ML-r²SCAN, without spin-orbit coupling, over all directions gives Sr2MoWSe3S3 in Fmmm a mean electron mass of 0.99 m_e.